Surrogate-model predictions:

compound; symmetry; theory; result
rhombohedral Lu(HCO2)3; R3m, rhombohedral; ML-r2SCAN; size of hydrostatic d 1.7 pC/N
monoclinic Ga3AuPr2; Pc, monoclinic; ML-r2SCAN; states at Fermi level 0.59 per eV per atom